Crystal  Theory  Remark  Schottky barrier to the conduction band [eV]
PdSi/4H-SiC (0001) interface  ML-r²SCAN with HSE06 band edges  this method failed a lab check  1.65
Au5Sn/β-Ga2O3 (100) interface  ML-r²SCAN with HSE06 band edges  this method failed a lab check  0.61